# Surrogate-model predictions for materials that may not exist (not simulated directly)

Formula; Space group; Functional; net magnetization [μ_B/atom]
KAl5Te8; No. 3; ML-r2SCAN meta-GGA; 0.000